Estimates, from a fitted model

ML-estimated atomic volume [Å³/atom]:
ErH3CUO7 = 11.05
UZrNb2O10 = 13.55
U2Cu2AgH3O10 = 12.05
UGe4Si4 = 18.66
Pa2N2BrF9 = 18.82
LiYUAs4O15 = 13.91
SrNaBS2.76U0.24 = 22.1
EuH6U2NO9 = 11.21
UBi3 = 29.1
Mn2PoGe2 = 19.62
Tm2U2S2O13 = 13.57
Sr2CoPaO6 = 13.61
Ga4Np3Pd6RuSi7 = 16.63
ThGd1.5Eu0.5F2 = 22.0
NpGe3Rh = 18.50
ThCuSn = 23.6
PuLa2Os4Si2 = 19.30
CePu4Mn3 = 20.5
PaBS4 = 21.6
Tl8H4O6U = 18.79
Tm3UGa3Sn6O24 = 12.04
CsUHSe2S8 = 26.2
Np2Sn6Si4Pt (R-3m, rhombohedral) = 22.2
NpOsSn (F-43m, cubic) = 21.1